Surrogate-model predictions

Compound & Theory & Remark & Result \\
\hline
NiAl(110) on NiGe(011) (MnP structure) & ML-predicted r²SCAN+rVV10 & this method has passed no lab check, and failed one on pairs that react & interfacial cleavage energy 2.55 J/m^2 \\
P-62m palladium silicide (0001) on top of Fm-3m hafnium oxide (111) & ML-predicted r²SCAN+rVV10 & this method failed a lab check: work of separation & work of separation (WoS) 1.11 J/m^2 \\
CuZn(110) on top of PtCoO2(11−20) & ML-predicted r²SCAN+rVV10 & this method has passed no lab check, and failed one on pairs that react & interfacial cleavage energy 2.35 J/m^2 \\
Fm-3m iridium(100) on top of Pm-3m potassium magnesium hydride (100) & ML-predicted r²SCAN+rVV10 & this method failed a lab check: work of separation & work of separation (WoS) 1.37 J/m^2 \\
Imm2 Cu2SnTe3(101) on Fm-3m LuS(100) & ML-predicted r²SCAN+rVV10 & - & work of separation (WoS) 0.89 J/m^2 \\
Pm-3n Nb3Pt(110) on top of Pm-3m Cu3Au(110) & ML-predicted r²SCAN+rVV10 & - & work of separation (WoS) 4.21 J/m^2 \\
platinum(001) on top of yttrium monosilicide (111) & ML-predicted r²SCAN+rVV10 & this method has passed no lab check, and failed one on pairs that react & interfacial cleavage energy 4.39 J/m^2 \\
vanadium(110) on top of dimolybdenum boride (101) & ML-predicted r²SCAN+rVV10 & this method has passed no lab check, and failed one on pairs that react & interfacial cleavage energy 5.24 J/m^2 \\
P63/mmc cadmium(0001) on top of P21/m zirconium tritelluride (001) & ML-predicted r²SCAN+rVV10 & - & work of separation (WoS) 0.57 J/m^2 \\
F-43m zinc sulfide (110) on top of Pmc21 AlGaN2(100) [wurtzite (11-20)] & ML-predicted r²SCAN+rVV10 & - & work of separation (WoS) 0.94 J/m^2 \\
Im-3m tungsten(110) on top of Immm Rb2PtS2(001) & ML-predicted r²SCAN+rVV10 & this method failed a lab check: work of separation & work of separation (WoS) 0.48 J/m^2 \\
P-6m2 tungsten carbide (10-10) on top of I4/mcm Ba3TiS5(001) & ML-predicted r²SCAN+rVV10 & this method failed a lab check: work of separation & work of separation (WoS) 1.35 J/m^2 \\